formula & space group & functional & result \\
\hline
ZnGeO$_{3}$(0001)/ZrSiO$_{4}$(110) junction & - & ML-r²SCAN+rVV10 with HSE06 band edges & valence band offset ΔE$_{v}$ (positive if lower in ZrSiO$_{4}$) 2.1 eV \\
CoLaRh & P2$_{1}$/m & ML-r2SCAN meta-GGA & estimated electronic band gap 0.0 eV \\